crystal, space group, functional, static dielectric constant
MgAl2SiN4, P-42c, ML-r2SCAN meta-GGA, 8.1
CdCuAs2O7, P21/c, ML-r2SCAN and HSE06, 8.3
Sr3AsBr3, #9, ML-r2SCAN and r2SCAN+rVV10, 9.6
CsNa2P11, #4, ML-r2SCAN meta-GGA, 8.7
IrSi3P2, #1, ML-r2SCAN meta-GGA, 18.0
FeGa2(AsO4)3, #5, ML-r2SCAN+U and HSE06, 5.92
BaY4GeO7, Pmn21, ML-r2SCANh, 21.8
NaBaAlTeO6, P-1, ML-HSE06 hybrid DFT, 15.4
La2CoScO6, #148, ML-r2SCAN+U, 25.7
IrAlS3, Pnma, ML-HSE06+D3, 8.5
Li3NbO3, C2/m, ML-r2SCAN meta-GGA, 14.8
Al2SbAs, Pmn21, ML-r2SCAN and r2SCAN+rVV10, 11.3
ordered AgGaTe1.5Se0.5, #5, ML-r2SCAN and r2SCAN+rVV10, 11.8
MgFeP2O7, #2, ML-r2SCAN+U and HSE06, 7.4
FeSb3O6, P21/c, ML-r2SCAN+U and PBEsol+U, 26.6
RaSiSe3, #62, ML-r2SCAN meta-GGA, 10.6